Surrogate-model predictions

## R-3m Pt2Te3(0001) on I4/mmm TiGa3(101)
ML-predicted r2SCAN+rVV10 results
interfacial work of separation: 1.2 J/m^2

## orthorhombic PdSi (011)/tetragonal TiAl (001) interface
ML-predicted r2SCAN+rVV10 results
interfacial work of separation: 3.72 J/m^2

## Y(0001) on Pd-ended PdCoO2(0001) (delafossite structure)
ML-predicted r2SCAN+rVV10 results
remark: this method has passed no lab check, and failed one on pairs that react
interfacial work of separation: 4.99 J/m^2

## Pt3Sn(111) on TaN(110) (rock salt structure)
ML-predicted r2SCAN+rVV10 results
remark: this method has passed no lab check, and failed one on pairs that react
interfacial work of separation: 3.58 J/m^2

## orthorhombic Cu₂SnTe₃ (101)/cubic AlP (111)A interface
ML-predicted r2SCAN+rVV10 results
remark: this method failed a lab check: work of separation
interfacial work of separation: 1.18 J/m^2

## I4/mmm ZrH2(112) on Pm-3m PbTiO3(110)
ML-predicted r2SCAN+rVV10 results
remark: this method failed a lab check: work of separation
interfacial work of separation: 2.36 J/m^2

## hexagonal Al₅C₃N (0001)/cubic ZnTe (111)B interface
ML-predicted r2SCAN+rVV10 results
interfacial work of separation: 0.46 J/m^2

## NiAl(110) on Sr-ended SrZrO3(101) (orthorhombic perovskite structure)
ML-predicted r2SCAN+rVV10 results
remark: this method failed a lab check: a work of adhesion's change between two substrates
interfacial work of separation: 1.44 J/m^2